Estimates for ideal, clean interfaces

compound & method & ideal work of separation [J m-2] \\
\hline
α-V₃S(110) on top of hexagonal WC(101̄0) & ML-predicted r2SCAN+rVV10 & 4.27 \\
Fm-3m CoSi2(111) on P4/mmm PdHg(110) & ML-predicted r2SCAN+rVV10 & 2.23 \\